Predictions of a model fitted to DFT for materials that may not exist

- Cd3 K1 Li1 O4 (Cm): ML-HSE06 predicted VBM–CBM gap 1.87 eV